# Estimates from a network trained on simulations (not first-principles results)

According to ML-r2SCAN+rVV10 with HSE06 band edges, a HoMg(110)/GaAs(100) Schottky contact (remark: this method failed a lab check; 4f levels left out) has an electron barrier of 0.74 eV.
According to ML-r2SCAN+rVV10 with HSE06 band edges, a ScS(100)/zinc-blende BN(110) Schottky contact (remark: this method failed a lab check) has an electron barrier of 1.94 eV.
According to ML-r2SCAN+rVV10 with HSE06 band edges, a K(110)/BaSe(100) Schottky contact (remark: this method failed a lab check) has an electron barrier of 0.03 eV.
At the ML-r2SCAN+rVV10 with HSE06 band edges level, a Pd(110)/AgBr(100) Schottky contact (remark: this method failed a lab check) shows an electron barrier of 1.01 eV.
At the ML-r2SCAN+rVV10 with HSE06 band edges level, a Hf2S(0001)/ZnCN2(110) Schottky contact (remark: this method failed a lab check) shows an electron barrier of 2.05 eV.
According to ML-r2SCAN+rVV10 with HSE06 band edges, a TiSi(001)/ZnAl2Se4(100) Schottky contact (remark: this method failed a lab check) has an electron barrier of 1.40 eV.
At the ML-r2SCAN+rVV10 with HSE06 band edges level, a ScAl3(100)/CoF2(110) Schottky contact (remark: this method failed a lab check) shows an electron barrier of 2.35 eV.
According to ML-r2SCAN+rVV10 with HSE06 band edges, I41md NbP(101) on R-3m CuGaO2(01-12) (remark: this method failed a lab check) has an electron barrier of 0.93 eV.
According to ML-r2SCAN+rVV10 with HSE06 band edges, a WB2(0001)/BaSnF6(11-20) Schottky contact (remark: this method failed a lab check) has an electron barrier of 0.86 eV.
According to ML-r2SCAN+rVV10 with HSE06 band edges, a LaZn(110)/trigonal SiO2(10-10) Schottky contact, coincidence cell 2 (remark: this method failed a lab check) has an electron barrier of 2.80 eV.
According to ML-r2SCAN+rVV10 with HSE06 band edges, Fm-3m Al(110) on R3c LiNbO3(11-20) (remark: this method failed a lab check) has an electron barrier of 0.47 eV.
According to ML-r2SCAN+rVV10 with HSE06 band edges, an As(0001)/CaMg2As2(0001) Schottky contact (remark: this method failed a lab check) has an electron barrier of 1.75 eV.
At the ML-r2SCAN+rVV10 with HSE06 band edges level, a Ta2Se(001)/K2SO4(100) Schottky contact (remark: this method failed a lab check) shows an electron barrier of 4.65 eV.
According to ML-r2SCAN+rVV10 with HSE06 band edges, P63/mmc ZrNi3(10-10) on Fm-3m K2PdCl6(100) (remark: this method failed a lab check) has an electron barrier of 0.46 eV.
According to ML-r2SCAN+rVV10 with HSE06 band edges, a PtGe2(110)/Ba3V2O8(0001) Schottky contact (remark: this method failed a lab check) has an electron barrier of 1.61 eV.
At the ML-r2SCAN+rVV10 with HSE06 band edges level, a body-centered cubic W(111)/BaAl2Te4(100) Schottky contact, coincidence cell 2 (remark: this method failed a lab check) shows an electron barrier of 0.53 eV.
According to ML-r2SCAN+rVV10 with HSE06 band edges, a TiGa3(112)/PrScO3(100) Schottky contact (remark: this method failed a lab check; 4f levels left out) has an electron barrier of 2.09 eV.
At the ML-r2SCAN+rVV10 with HSE06 band edges level, a Cu(100)/K2Se(111) Schottky contact (remark: this method failed a lab check) shows an electron barrier of 0.69 eV.
At the ML-r2SCAN+rVV10 with HSE06 band edges level, a TiAl(101)/rhombohedral Ga2O3(10-11) Schottky contact (remark: this method failed a lab check) shows an electron barrier of 0.23 eV.
According to ML-r2SCAN+rVV10 with HSE06 band edges, an Ag(110)/AgI(110) Schottky contact (remark: this method failed a lab check) has an electron barrier of 1.11 eV.
According to ML-r2SCAN+rVV10 with HSE06 band edges, a Ru(10-10)/GaSb(100) Schottky contact (remark: this method failed a lab check) has an electron barrier of 0.61 eV.
At the ML-r2SCAN+rVV10 with HSE06 band edges level, Fm-3m Cu(111) on P4/nmm AgLaOS(102) (remark: this method failed a lab check) shows an electron barrier of 0.91 eV.
According to ML-r2SCAN+rVV10 with HSE06 band edges, a TaB2(10-12)/tetragonal GeO2(100) Schottky contact (remark: this method failed a lab check) has an electron barrier of 0.03 eV.
According to ML-r2SCAN+rVV10 with HSE06 band edges, a Ba2Nb5O9(001)/MgSb2O6(101) Schottky contact (remark: this method failed a lab check) has an electron barrier of -0.02 eV.
According to ML-r2SCAN+rVV10 with HSE06 band edges, a TiB2(0001)/SrIn2O4(100) Schottky contact (remark: this method failed a lab check) has an electron barrier of -0.11 eV.
At the ML-r2SCAN+rVV10 with HSE06 band edges level, Fm-3m Au(111) on Cm InGa3N4(010) [wurtzite (11-20)] (remark: this method failed a lab check) shows an electron barrier of 0.70 eV.
According to ML-r2SCAN+rVV10 with HSE06 band edges, a Ni3S2(01-12)/Ba2ZnN2(001) Schottky contact (remark: this method failed a lab check) has an electron barrier of 0.70 eV.
At the ML-r2SCAN+rVV10 with HSE06 band edges level, a Fe3Si(111)/TeO2(100) Schottky contact (remark: this method failed a lab check) shows an electron barrier of 1.87 eV.
According to ML-r2SCAN+rVV10 with HSE06 band edges, a TiN(100)/Ca2V2O7(101) Schottky contact (remark: this method failed a lab check) has an electron barrier of 0.54 eV.
According to ML-r2SCAN+rVV10 with HSE06 band edges, P63/mmc Mg(0001) on Pmn21 AgCd2GaS4(110) (remark: this method failed a lab check) has an electron barrier of 0.21 eV.
At the ML-r2SCAN+rVV10 with HSE06 band edges level, a RuO2(101)/CaF2(111) Schottky contact (remark: this method failed a lab check) shows an electron barrier of 4.39 eV.
According to ML-r2SCAN+rVV10 with HSE06 band edges, a LuMg(111)/As2SO6(001) Schottky contact (remark: this method failed a lab check) has an electron barrier of 2.54 eV.